These calculated values have been blurred a little, so none is exact.

Based on approximate HSE, the metastable ε(3+/2+) − Ev for Al on Ga's site next to a vacancy of N in wurtzite GaN (P63mc) is estimated at about 0.60 eV.
The predicted average segregation energy per defect for a Σ13(510) grain boundary in Mo with its roomy atom taken out and its tight atom taken out, using approximate r2SCAN (Ansatz, on a learned potential's structure, grain ang: 18, mesh ang: 32, relaxed ang: 12), is about -2.8 eV.
The approximate HSE06 + SOC number for the conduction band offset Ec(AlAs) − Ec(Al0.375Ga0.625As) of the junction between Al0.375Ga0.625As and AlAs, pseudomorphic on GaAs(110) is -0.40 eV.
Using approximate r2SCAN+rVV10 with HSE06 band edges, we find that the conduction band offset Ec(ZnS) − Ec(La2O3) for P-3m1 La2O3 (0001) covered by P63mc ZnS (0001)A [4H polytype] is about -0.6 eV.
System: PtSeTe/PtSe2 bilayer; functional: approximate r2SCAN+rVV10 with HSE06 band edges; conduction band offset Ec(PtSeTe) − Ec(PtSe2): about -0.15 eV.
Applied to the lanthanum–strontium complex (La_Hf–Sr_Hf) in monoclinic hafnium oxide (remark: the host may rearrange around La_Hf–Sr_Hf(-1); the host may rearrange around Sr_Hf(0)), approximate PBE0 gives the binding energy (energy released on pairing) for (La_Hf–Sr_Hf)^{-} from La_Hf^{-} + Sr_Hf^{0} as 0.01 eV.
Q: What is the approximate r²SCAN vacancy formation energy (VFE) for migration of the Ru_Cu–V_Cu pair in fcc copper? A: 1.37 eV.
The impurity transfer energy from bulk InP to bulk In0.5Ga0.5As for B in place of Ga or In at the interface of In0.5Ga0.5As on InP(001) (1.43×10¹⁴ per cm²), according to approximate HSE, is about 0.15 eV.
Approximate r²SCAN predicts the ε(0/−) − Ev for the lanthanum–niobium complex (La_Hf–Nb_Hf) in monoclinic hafnium oxide (P21/c, monoclinic) to be 3.49 eV.
What does approximate r2SCAN+rVV10 with HSE06 band edges give for the conduction band offset Ec(MgGeP2) − Ec(Ta3N5) of I-42d MgGeP2(100) on Cmcm Ta3N5(110)? about 0.79 eV.
Going by approximate HSE, the metastable Ec − ε(2+/+) for the fluorine–oxygen complex (F_N–O_N) in wurtzite gallium nitride should be 1.30 eV.
What does approximate r2SCAN with HSE06 band edges give for the p-SBH of a TaIr contact to 4H-SiC (000-1) (remark: this method failed its lab check)? 2.22 eV.
The entry for the scandium–carbon complex (Sc_Si–C_i) in 4H-silicon carbide records the approximate HSE Ec − ε(−/2−) as 0.61 eV.
If you need the E(d = 4.33 Å) − E(nearest pair) for q = +2 (lowest found) for F on O's site next to Ge on Al's site in alpha-Al2O3 (R-3c), approximate r²SCAN gives about -0.22 eV.
In the case of the nitrogen–sulfur complex (N_P–S_P) in zinc-blende indium phosphide (F-43m, cubic), the E(d = 5.91 Å) − E(nearest pair) for q = +1 (lowest found) from approximate r²SCAN is about 0.00 eV.
Within the approximate r2SCAN+rVV10 with HSE06 band edges approximation, the n-SBH for I41/a HfGeO4 (112) with a P63/mmc NbSe2 (0001) overlayer (remark: this method failed a lab check: a barrier's change between two metals on one substrate) takes the value 3.88 eV.
For a Σ11(113) grain boundary in rhodium with sulfur replacing the host atom at the most spacious site, approximate r²SCAN gives the average segregation energy per defect as about -1.03 eV.
